{"compound": "HfNbAlB2", "space_group": "No. 83", "method": "ML-DFT (r2SCAN)", "solar energy absorption of an opaque layer [%]": 47.0}
{"compound": "Nb2WMn", "space_group": "No. 123", "method": "ML-DFT (r2SCAN)", "solar energy absorption of an opaque layer [%]": 36.1}
{"compound": "Zr4PdOs", "space_group": "No. 124", "method": "ML-DFT (r2SCAN)", "solar energy absorption of an opaque layer [%]": 38.2}
{"compound": "Ga2Hg", "space_group": "No. 62", "method": "ML-DFT (r2SCAN)", "solar energy absorption of an opaque layer [%]": 22.1}
{"compound": "LaBi2Ge", "space_group": "P4/mmm", "method": "ML-DFT (r2SCAN)", "solar energy absorption of an opaque layer [%]": 26.5}
{"compound": "Ag5HPd3Ru3", "space_group": "No. 12", "method": "ML-DFT (r2SCAN)", "solar energy absorption of an opaque layer [%]": 30.7}
{"compound": "LaPtCuGe2", "space_group": "No. 129", "method": "ML-DFT (r2SCAN)", "solar energy absorption of an opaque layer [%]": 44.0}
{"compound": "La3Ta5", "space_group": "Cmmm", "method": "ML-DFT (r2SCAN)", "solar energy absorption of an opaque layer [%]": 34.6}
{"compound": "La2Mg2In3Ag12", "space_group": "No. 166", "method": "ML-DFT (r2SCAN)", "solar energy absorption of an opaque layer [%]": 27.7}
{"compound": "Sc3Pd4Sn4", "space_group": "No. 71", "method": "ML-DFT (r2SCAN)", "solar energy absorption of an opaque layer [%]": 47.0}
{"compound": "NbZn5Pd3Pt5", "space_group": "Amm2", "method": "ML-DFT (r2SCAN)", "solar energy absorption of an opaque layer [%]": 38.4}
{"compound": "ZrHf3O2Se2", "space_group": "No. 156", "method": "ML-DFT (r2SCAN)", "solar energy absorption of an opaque layer [%]": 50.3}